Approximate values from a learned model for materials that may not exist

When orthorhombic CaF6Zn2 (Pnma, No. 62) is calculated with ML-optB86b-vdW, the estimated energy gap is 4.29 eV.
We ran an ML model of an optimally tuned hybrid with spin-orbit coupling on Mg6Sn2Si (Immm) and found that its estimated energy gap is 0.42 eV.
We ran ML-r2SCAN+U on a learned potential's paths on O diffusion via vacancies in orthorhombic O2Ti (Pnma, No. 62) (ion charge: -2, path: the easiest) and found that its migration energy barrier is 0.72 eV.
When bilayer P2O2S is calculated with ML-r2SCAN+rVV10 (remark: this method failed a lab check), the ideal work of separation is 0.205 J/m2.
When single-layer WSi2N4 contacted by WSi2 (110) is calculated with ML-r2SCAN+rVV10, the unrelaxed W_sep is 0.38 J/m2.
We ran ML-r2SCAN+rVV10 on triclinic Cl2H10N2O8Si6 (P-1, No. 2) and found that its CBM effective mass is 1.07 mₑ.
When cubic TiZn7 (Fm-3m, No. 225) is calculated with ML-r2SCAN meta-GGA, the incompressibility is 99 GPa.
We ran ML-r2SCAN meta-GGA on K12Rb4HfZrSn2O16 (P1) and found that its enthalpy of formation is -1.95 eV/atom.
When monolayer phosphorene on Al(111) is calculated with ML-r2SCAN+rVV10 with HSE06 band edges (remark: this method failed a lab check), the n-type barrier height is 0.41 eV.
We ran ML-r2SCAN meta-GGA on Si0.77Mg0.14Al0.09Ox glass (remark: a learned potential made the glass) and found that its ε(0) is 4.78.
When bilayer FeNiSe4 is calculated with ML-r2SCAN+rVV10 (remark: this method failed a lab check), the ideal work of separation is 0.507 J/m2.
When Cu on Mo's site in NdMoO4Br (P-1) (in the growth that favours it most) is calculated with ML-r2SCAN with HSE06 band edges (remark: further charges may be stable), the formation energy with the Fermi level at midgap is 5.19 eV.